Q: What does ML-r2SCAN with HSE06 band edges give for selenium-site sulfur in Ba$_2$B$_4$Se$_{13}$ (space group P2$_1$/c) (in the growth environment that most promotes this defect) (remark: further charges may be stable)?
A: The ΔH$_f$ (E$_F$ = E$_{VBM}$ + E$_g$/2) is 0.10 eV.

Task: estimate the ML model of the study of a defect (r2SCAN, against HSE06's band edges) result for thulium-site manganese in Tm$_2$Te$_4$SO$_{14}$ (space group P-1) (remark: further charges may be stable).
Answer: ΔE$_f$ of the defect at midgap under optimal growth conditions for its formation 0.43 eV

Q: What does ML-r2SCAN+rVV10 with HSE06 band edges give for tellurium-site fluorine in Hg$_3$ZnTe$_4$ (space group P-43m) (in the growth environment that most promotes this defect) (remark: further charges may be stable)?
A: The ΔH$_f$ (E$_F$ = E$_{VBM}$ + E$_g$/2) is 1.28 eV.

Task: estimate the ML-r2SCAN+rVV10 with HSE06 band edges result for Dy on Pb's site in PbSnTe2 (space group R3m) (in the growth that favours it most) (remark: further charges may be stable).
Answer: ΔH$_f$ (E$_F$ = E$_{VBM}$ + E$_g$/2) 0.62 eV

Q: What does an ML model of the study of a defect (r2SCAN+rVV10, against HSE06's band edges, with one trapped carrier's self-interaction removed) give for sulfur-site strontium in LiAgSiS$_3$ (space group P2$_1$/c) (remark: further charges may be stable)?
A: The ΔE$_f$ of the defect at midgap under optimal growth conditions for its formation is 4.12 eV.

Task: estimate the ML model of the study of a defect (r2SCAN+rVV10, against HSE06's band edges) result for interstitial H in Ce2CdSi2S8 (space group P-1) (remark: further charges may be stable).
Answer: ΔE$_f$ of the defect at midgap under optimal growth conditions for its formation 1.36 eV

Q: What does an ML model of the study of a defect (r2SCAN, against HSE06's band edges) give for a zinc interstitial in antifluorite Mg$_2$C (remark: further charges may be stable)?
A: The ΔE$_f$ of the defect at midgap under optimal growth conditions for its formation is 3.27 eV.

Q: What does ML-r2SCAN with HSE06 band edges give for gallium-site silicon in Lu$_3$Ga$_5$O$_{12}$ garnet (in the growth environment that most promotes this defect) (remark: further charges may be stable)?
A: The ΔH$_f$ (E$_F$ = E$_{VBM}$ + E$_g$/2) is -1.26 eV.

Task: estimate the ML model of the study of a defect (r2SCAN, against HSE06's band edges) result for a native oxygen interstitial in CeO$_2$ (space group P4$_2$/mnm) (remark: further charges may be stable).
Answer: ΔE$_f$ of the defect at midgap under optimal growth conditions for its formation 1.64 eV

Task: estimate the ML model of the study of a defect (r2SCAN, against HSE06's band edges) result for chlorine-site antimony in Pd$_{12}$O$_6$BrCl$_{11}$ (space group C2) (remark: further charges may be stable).
Answer: ΔE$_f$ of the defect at midgap under optimal growth conditions for its formation 2.45 eV

Task: estimate the ML model of the study of a defect (r2SCAN, against HSE06's band edges) result for a hydrogen interstitial in AuAlTe$_2$ (space group I-42d) (remark: further charges may be stable).
Answer: ΔE$_f$ of the defect at midgap under optimal growth conditions for its formation 1.58 eV

Task: estimate the ML model of the study of a defect (r2SCAN, against HSE06's band edges) result for a gallium interstitial in CdS (space group F-43m) (remark: further charges may be stable).
Answer: ΔE$_f$ of the defect at midgap under optimal growth conditions for its formation 0.97 eV

Task: estimate the ML model of the study of a defect (r2SCAN+rVV10, against HSE06's band edges) result for a nickel interstitial in MgHg$_2$Te$_3$ (space group Cc) (remark: further charges may be stable).
Answer: ΔE$_f$ of the defect at midgap under optimal growth conditions for its formation 1.35 eV

Q: What does ML-r2SCAN with HSE06 band edges give for phosphorus-site silicon in MnP$_4$ (space group P-1) (in the growth environment that most promotes this defect) (remark: further charges may be stable)?
A: The ΔH$_f$ (E$_F$ = E$_{VBM}$ + E$_g$/2) is 0.45 eV.

Q: What does ML-r2SCAN with HSE06 band edges give for interstitial Ge in SnGe7Te8 (space group Fm-3m) (in the growth that favours it most) (remark: further charges may be stable)?
A: The ΔH$_f$ (E$_F$ = E$_{VBM}$ + E$_g$/2) is 1.87 eV.

Q: What does an ML model of the study of a defect (r2SCAN+rVV10, against HSE06's band edges, with one trapped carrier's self-interaction removed) give for Ga on C's site in C2S2F4 (space group Pbca) (remark: further charges may be stable)?
A: The ΔE$_f$ of the defect at midgap under optimal growth conditions for its formation is 1.68 eV.